{"formula": "VP (10-10) (P6_3/mmc) with a Nb3B2 (100) (P4/mbm) overlayer", "xc": "ML-r2SCAN+rVV10", "remark": "this method failed a lab check", "work of separation [J/m²]": 3.61}
{"formula": "YAlO3 (100) (Pnma) with a CdS (110) (F-43m) overlayer, fit 2", "xc": "ML-r2SCAN+rVV10", "remark": "this method failed a lab check", "work of separation [J/m²]": 0.87}